The following values are all machine-learning estimates of the named functional's results, rather than calculations or measurements. Some random noise has been added.

This section concerns the Co–Cu complex (Co_i–Cu_i) in CuAu-type InGaAs2 (ordered mixed crystal), whose binding energy for neutral pair from neutral constituents (energy released on pairing) in ML-HSE06 is 0.5 eV.
The ML-HSE06 E_bind for neutral pair from neutral constituents (isolated defects minus complex) for a defect pair of substitutional Si on the N site and substitutional Li on the Al site in wurtzite aluminum nitride is about 5.3 eV.
Q: What is the ML-HSE06 pairing energy for neutral defects (energy released on pairing) for the Fᵢ–Sc_C complex in C (carbon) (Fd3̄m)? A: about 4.1 eV.
The ML-HSE06 data give the pair binding energy for neutral defects (energy released on pairing) for P on O's site next to interstitial Sc in ceria (CeO2) (Fm-3m) as 2.2 eV.
Within ML-HSE06, the binding energy Eb (neutral defects, isolated defects minus complex) for the S-Au pair (S_O–Au_i) in θ-Al2O3 comes to -0.4 eV.
Applied to a Br_O-Au_i pair in magnesium oxide (MgO), ML-HSE06 gives the association energy (neutral defects, energy cost of separating the pair) as about 2.8 eV.
For a tellurium–indium defect pair (Te<sub>F</sub>–In<sub>Ca</sub>) in CaF<sub>2</sub> (Fm-3m), we find the ML-HSE06 complex binding energy (neutral defects, positive means attraction) to be about 5.3 eV.
